Machine-learning estimates

Calculations on Fm-3m Pt(111) on Fd-3m LaRu2(110) with ML-r2SCAN+rVV10 yield a contact potential Vc of 2.31 eV.

Calculations on Im-3m Na(110) on Fm-3m Co2MnGe(110) with ML-r2SCAN+rVV10 yield a contact potential Vc of -1.77 eV.

With ML-r2SCAN+rVV10, we obtain for NiAl(110) on TiTc(110) a contact potential Vc of 0.23 eV.

With ML-r2SCAN+rVV10, we obtain for HfSiS(001) on SrAg5(10-10) a contact potential Vc of 1.35 eV.

Calculations on Ni3Sn4(100) on ScPt(110) with ML-r2SCAN+rVV10 yield a contact potential Vc of 0.65 eV.

With ML-r2SCAN+rVV10, we obtain for Ni3Si(110) on Fe2B(101) a contact potential Vc of 0.16 eV.

With ML-r2SCAN+rVV10, we obtain for R-3m HgIn(01-12) on P4/mmm FeNi(100) a contact potential Vc of -0.38 eV.

Calculations on WN(10-10) on SrTl(110) with ML-r2SCAN+rVV10 yield a contact potential Vc of 2.01 eV.

With ML-r2SCAN+rVV10, we obtain for Pnma NiGe(101) on Pm-3m Pd3Sn(111) a contact potential Vc of 0.05 eV.

Calculations on WN(0001) on body-centered cubic W(110), coincidence cell 2 with ML-r2SCAN+rVV10 yield a contact potential Vc of 0.34 eV.

With ML-r2SCAN+rVV10, we obtain for TmTl(100) on YPt2(110) a contact potential Vc of -1.00 eV.

Calculations on Fm-3m TiC(100) on Ccce AuSn4(010) with ML-r2SCAN+rVV10 yield a contact potential Vc of 0.34 eV.

Calculations on ZrC(100) on Mo3Te4(11-20) with ML-r2SCAN+rVV10 yield a contact potential Vc of -1.10 eV.

Calculations on W5Si3(101) on cubic TaN(100) with ML-r2SCAN+rVV10 yield a contact potential Vc of 1.61 eV.

With ML-r2SCAN+rVV10, we obtain for VIr3(110) on FePt(101) a contact potential Vc of -0.11 eV.

With ML-r2SCAN+rVV10, we obtain for DyH2(111) on Cr2AlC(0001) a contact potential Vc of -1.76 eV.

Calculations on Cr2AlC(10-10) on body-centered cubic W(100) with ML-r2SCAN+rVV10 yield a contact potential Vc of 0.08 eV.

Calculations on I4/mmm NbPd3(001) on P63/mcm Nb5N6(10-12) with ML-r2SCAN+rVV10 yield a contact potential Vc of 1.23 eV.

With ML-r2SCAN+rVV10, we obtain for Ti5Si4(100) on Tm(0001) a contact potential Vc of 0.62 eV.

With ML-r2SCAN+rVV10, we obtain for YB6(110) on Au(111) a contact potential Vc of -0.57 eV.

Calculations on Fm-3m Al(110) on Pm-3m NbIr3(100) with ML-r2SCAN+rVV10 yield a contact potential Vc of -0.87 eV.

With ML-r2SCAN+rVV10, we obtain for body-centered cubic W(110) on LaSn3(111) a contact potential Vc of 1.01 eV.

Calculations on P63/mmc Mg(10-10) on P6/mmm BaAg5(11-21) with ML-r2SCAN+rVV10 yield a contact potential Vc of 0.14 eV.

With ML-r2SCAN+rVV10, we obtain for P6422 TaSi2(10-11) on Fd-3m HfMo2(100), fit 2 a contact potential Vc of 0.90 eV.